Predictions of a model fitted to DFT

Calculations on Mg3ZnSiAs4 [P-6m2] with ML-HSE yield an estimated bandgap energy of 0.00 eV.